Approximate values: calculated results with some random noise added.

Going by approximate r²SCAN, the W_sep (unrelaxed) for Ir on amorphous SiO2 (remark: a learned potential made the glass) should be 0.8 J/m^2.
Note that the approximate r²SCAN W_sep (unrelaxed) for crystalline Hf3NbN4 on amorphous ZrO2 (remark: a learned potential made the glass) is about 2.70 J/m^2.
In approximate r²SCAN, the W_sep (unrelaxed) associated with a-ZrO2 with a crystalline titanium overlayer, with 2 interfacial O atoms per nm² (remark: a learned potential made the glass) is 4.90 J/m^2.
This section concerns a-ZrO2 with a crystalline HfZrN2 overlayer, with 2 interfacial O atoms per nm² (remark: a learned potential made the glass), whose W_sep (unrelaxed) in approximate r²SCAN is 4.59 J/m^2.
For a-HfO2 with a crystalline W3YN4 overlayer, with 4.5 interfacial O atoms per nm² (remark: a learned potential made the glass), the approximate r²SCAN W_sep (unrelaxed) is about 3.7 J/m^2.
For the titanium ditelluride–1L gallium telluride interface, the Wad (unrelaxed) at the approximate r²SCAN+rVV10 level of theory is 0.76 J/m^2.
We consider a-HfSiO4 with a crystalline Mo3AlN4 overlayer (remark: a learned potential made the glass), for which the approximate r²SCAN W_sep (unrelaxed) is 1.6 J/m^2.
If approximate r²SCAN+rVV10 is used for the magnesium(10-10)–1L antimonene interface (remark: the sheet didn't stay whole), the resulting Wad (unrelaxed) is about 1.7 J/m^2.
Applied to Cu3Ti on amorphous Al2O3 (remark: a learned potential made the glass), approximate r²SCAN gives the W_sep (unrelaxed) as about 1.73 J/m^2.
[approximate r²SCAN] The W_sep (unrelaxed) for crystalline NbN on amorphous Al2O3 with 7 O/nm² between them (remark: a learned potential made the glass) is 3.72 J/m^2.
For the Wad (unrelaxed) of the aluminum(110)–1L molybdenum diselenide interface, approximate r²SCAN+rVV10 yields 0.08 J/m^2.
For the W_sep (unrelaxed) for a-Al2O3 with a crystalline Ti3AlN4 overlayer, with 2 interfacial O atoms per nm² (remark: a learned potential made the glass), the approximate r²SCAN value is 3.0 J/m^2.
Approximate r²SCAN | a-ZrO2 with a largely disordered La3Cr overlayer, with 2 interfacial O atoms per nm² (remark: a learned potential made the glass) | W_sep (unrelaxed) | about 4.60 J/m^2
The approximate r²SCAN prediction for the W_sep (unrelaxed) of a-HfO2 with a crystalline calcium overlayer (remark: a learned potential made the glass) is about 2.9 J/m^2.
The short answer is that the approximate r²SCAN+rVV10 Wad (unrelaxed) for monolayer InSe on ZrSiS is about 0.5 J/m^2.
